Surrogate-model predictions

Calculations on the CaFe2O4-type strontium yttrium oxide (100)/fluorite calcium fluoride (111) interface with ML-predicted r2SCAN+rVV10 yield a separation work of 0.44 J m-2.
With ML-predicted r2SCAN+rVV10, we obtain for P-31m InSiTe3(0001) on Fm-3m K2S(111) a separation work of 0.28 J m-2.
With ML-predicted r2SCAN+rVV10, we obtain for Cu$_{3}$Au(111) in contact with wurtzite-structured beryllium oxide (11$\bar{2}$0) (remark: this method failed a lab check: a work of adhesion's change between two substrates) an ideal work of separation (W$_{sep}$) of 0.68 J m-2.
With ML-predicted r2SCAN+rVV10, we obtain for the hexagonal Mn$_{5}$Ge$_{3}$(10$\bar{1}$0)/cubic indium phosphide (110) interface (remark: this method failed a lab check: work of separation) a separation work of 1.39 J m-2.